Machine-learning estimates for known or invented materials (not first-principles results).

Crystal; Method; Remark; Elastic modulus [GPa]
amorphous Al52Hf39Si9 oxide; ML-r²SCAN+rVV10; a learned potential made the glass; 145
amorphous Te₆₅Sb₂₀S₁₁La₄; ML-r²SCAN+rVV10; a learned potential made the glass; 21
amorphous Ga₂O₃-Sc₂O₃-GeO₂ (19.2 mol% Sc₂O₃ and 7.7 mol% GeO₂, balance Ga₂O₃); ML-r²SCAN+rVV10; a learned potential made the glass; 116
amorphous Ta₂O₅-SiO₂-ZnO (37.7 mol% SiO₂ and 17.4 mol% ZnO, balance Ta₂O₅); ML-r²SCAN+rVV10; a learned potential made the glass; 83
amorphous SnO₂-Al₂O₃-SiO₂ (24.7 mol% SiO₂ and 17.6 mol% Al₂O₃, balance SnO₂); ML-r²SCAN+rVV10; a learned potential made the glass; 119
amorphous Fe56Ca44 oxide; ML-r²SCAN+rVV10; a learned potential made the glass; 81
amorphous Co₇₄Y₁₄Mo₁₂; ML-r2SCAN; "a learned potential made the glass; the modulus is about 15% above a fully relaxed glass's"; 113
amorphous Y₂O₃-ZrO₂-HfO₂-SiO₂ (23.9 mol% ZrO₂, 23.9 mol% HfO₂ and 3 mol% SiO₂, balance Y₂O₃); ML-r²SCAN+rVV10; a learned potential made the glass; 122
non-crystalline La–Si–Al–O–N (34.6 at.% La, 5.8 at.% Si, 4 at.% Al, 27.8 at.% O and 27.8 at.% N); ML-r²SCAN+rVV10; a learned potential made the glass; 80
IGO glass (Ga:In = 53:47); ML-r²SCAN+rVV10; a learned potential made the glass; 113
amorphous Si₀.₆₉N₀.₁₂H₀.₁₉ (density 2.139 g/cm³); ML-r²SCAN+rVV10; a learned potential made the glass; 92
amorphous S₅₄Ge₁₉Te₁₇Se₁₀; ML-r²SCAN+rVV10; a learned potential made the glass; 14